| Compound | Symmetry | Method | Result |
|---|---|---|---|
| Na2BaSe2 | P-3m1, no. 164 | ML-r²SCAN+rVV10 | distance to the next conduction band 1.39 eV |
| LaPdIn11 | C2/m | ML-r²SCAN | mean interband ε2 from 800 to 2500 nm 81.7 |